Estimated by a model fitted to DFT

According to ML-predicted r2SCAN+rVV10, LaRh (010) deposited on rhombohedral LaAlO3 (01-12) (remark: this method failed a lab check: work of separation) has a work of separation of 1.38 J/m². According to ML-predicted r2SCAN+rVV10, Cmcm Ta3N5(110) on Pnma BeAl2O4(101) has a work of separation of 2.02 J/m². According to ML-predicted r2SCAN+rVV10, ThRh3 (100) deposited on Ag (100) has a work of separation of 3.6 J/m². At the ML-predicted r2SCAN+rVV10 level, Hf (0001) deposited on Sr (0001) shows a work of separation of 1.8 J/m². According to ML-predicted r2SCAN+rVV10, FeCo (110) deposited on RbSmSe2 (10-14) (remark: this method failed a lab check: work of separation) has a work of separation of 1.38 J/m². At the ML-predicted r2SCAN+rVV10 level, K (100) deposited on GdGaO3 (001) (remark: this method failed a lab check: work of separation) shows a work of separation of 0.74 J/m². At the ML-predicted r2SCAN+rVV10 level, BaNiO3 (10-10) deposited on Nb2O5 (100) shows a work of separation of 0.85 J/m². According to ML-predicted r2SCAN+rVV10, Cu2CdSiSe4 (010) deposited on Ga2Te5 (100) has a work of separation of 0.3 J/m². At the ML-predicted r2SCAN+rVV10 level, SrAu2O4 (110) deposited on tetragonal GeO2 (101) shows a work of separation of 1.95 J/m². At the ML-predicted r2SCAN+rVV10 level, P4/mbm Nb3Si2(100) on Pnma Pt2Ge3(201) shows a work of separation of 3.28 J/m². According to ML-predicted r2SCAN+rVV10, BaCO3 (001) deposited on Sm2O2S (0001) has a work of separation of 0.36 J/m². At the ML-predicted r2SCAN+rVV10 level, I41/amd YSi2(103) on P63/mmc Ti3AlC2(0001) shows a work of separation of 3.58 J/m².